Compound; Symmetry; Method; Bulk elastic modulus [GPa]
BiHgO2Cl; P2_1/m, monoclinic; ML-r2SCAN+D4; 47.5
I3Cl; P-1, triclinic; ML-r2SCAN+rVV10; 11.9
MnVN4O14; Cm; ML-r2SCAN+U; 17.8
Sr7MnTaW7O32; P1, triclinic; ML-r2SCAN+U; 73